Estimates, from a fitted model

Each compound, then its ML-estimated static dielectric constant
LaO5PTe2: 12.8
Li2SnH4Se4O13: 9.0
BaNb2F12: 7.1
Au2CCl2: 6.9
orthorhombic LiNO2 (Imm2): 5.9
NbSr2NdS6: 28.2
EuCaTe2: 11.5
PrNbO4: 19.3
rhombohedral Be3B2O6 (R-3c): 5.7
Be0.31Mg0.69O: 9.5
TiCo0.29Fe0.71O3: 25.6
FeO2Cl: 8.4
Fe3PI3Br9: 5.4
Ba2AlSi3Se2N5: 11.0
Zr2Na5Si2PO13: 10.2
Cu0.75Cd0.25O: 11.7
MgTiNb2O8: 24.9
Cd4Sb2O9: 12.7
Li16Sb2N8O: 11.7
V3ZnSb3As2O16: 14.2
SrCa3ClF7: 8.7
CeOGaSe2: 16.7
Li2SO3: 6.0
trigonal Sr3Ca2P4O15 (P-3m1): 9.9
Sc2NiPdS6: 15.8
CaZr0.2Ti0.8O3: 205
Hf0.86La0.14O1.943: 22.1
PbTeO4 (I41/a): 28.3
Ca3LaTa3O12: 31.0
SrMg2As2: 12.9
Ba0.97Sr0.03ZrO3: 51
Ba5Ta2Sb2O15: 21.1